Learned estimates of DFT results for possibly hypothetical materials.

- Ni(111)–1L-WSe<sub>2</sub> interface: ML-r2SCAN+rVV10 unrelaxed work of separation 1.07 J/m²
- Os(0001)–1L-GeSe interface: ML-r2SCAN+rVV10 unrelaxed work of separation 2.48 J/m²